Estimates, from a fitted model

For each compound: ML-estimated formation enthalpy [eV/atom]; ML-estimated bulk modulus [GPa]; ML-estimated Debye temperature [K]
IH4Al(SO4)2 is -1.52 25.2 320
Cu2O3 (dicopper trioxide) is -0.48 123 460
Sm5Ir4 is -0.69 99 180
Pd2TaIn is -0.44 166 200
Mn2Ba is 0.10 34.6 180
Fe3Tl13 is 0.13 42.4 110
LiAu (lithium auride) (Fd-3m) is -0.47 66 200
Tm6TeO12 is -3.48 169 430
Si3Sb4P6O27 is -2.36 40.9 420
Pd24Eu5 is -0.41 132 260
MnPt2.47Ni0.53 is -0.39 212 290
NiSc2 is -0.38 83 310
Mn2TeO is -1.16 49.9 210
Al3Mg2 is -0.04 57 430
TaRb2F7 is -3.37 18.5 190
FeAu2Ni is 0.01 163 230